Estimated by a model fitted to DFT

* wurtzite GaN (P63mc), La_Ga–S_N pair: surrogate HSE binding energy E_b (E_F at midgap, > 0 is attractive) -0.11 eV